Properties predicted by machine learning (not first-principles results):

[ML-r²SCAN] Hf2Al7Ga8SnGe2As18 (P3m1): formation enthalpy = -0.5 eV/atom
[ML-HSE] Ca3MgS4 (P4/mmm): predicted energy band gap = 3.5 eV